Machine-learning estimates, not calculations

baddeleyite-type HfO2, Re_Hf–Al_Hf complex | ML-predicted HSE06 | binding energy (positive if they attract) (Al_Hf(-1) + Re_Hf(-1) → Al_Hf–Re_Hf(-2)): -0.05 eV
SiC (F-43m), Cu migration by the vacancy mechanism, 3C, on Si's site, paired with a vacancy of Si, charge 0 | ML-predicted r²SCAN | migration barrier: 3.98 eV